Estimates from a network trained on simulations for known or invented materials (not first-principles results):

formula; symmetry; theory; integrated molar absorption coefficient of the strongest IR band [km/mol]
rhombohedral Ba3YRhO6; R-3c; ML-r2SCAN meta-GGA; 1938